compound; space group; method; work function [eV]
(001) Cu surface; P-42_1m, no. 113; ML-DFT-r2SCAN; 4.56